Predictions of a model fitted to DFT for possibly hypothetical materials (not simulated directly):

[ML-r²SCAN+rVV10] Ge4SbTe5 (Immm) (remark: without LO-TO splitting): highest optical phonon frequency at Γ = 157 cm-1
[ML-PBEsol+U] VUO₄ (Cmmm) (remark: without LO-TO splitting): highest optical phonon frequency at Γ = 696 cm-1
[ML-r²SCAN+U] CaMg₆ZnFe₃O₁₄ (P4/mmm) (remark: without LO-TO splitting): highest optical phonon frequency at Γ = 684 cm-1
[ML-DFT-r2SCAN] Mn₂S₃ (dimanganese trisulfide) (C2/m) (remark: without LO-TO splitting): highest optical phonon frequency at Γ = 335 cm-1
[ML-DFT-r2SCAN] Lu₂Zn₂O₅ (R3̄m) (remark: without LO-TO splitting): highest optical phonon frequency at Γ = 647 cm-1
[ML-DFT-r2SCAN] Zr2Be6CuN7 (Pmm2) (remark: without LO-TO splitting): highest optical phonon frequency at Γ = 922 cm-1
[ML-r²SCAN+rVV10] InS (indium(II) sulfide) (R3m) (remark: without LO-TO splitting): highest optical phonon frequency at Γ = 296 cm-1
[ML-r²SCAN+rVV10] Mg13Sn2Se11S6 (P63mc) (remark: without LO-TO splitting): highest optical phonon frequency at Γ = 377 cm-1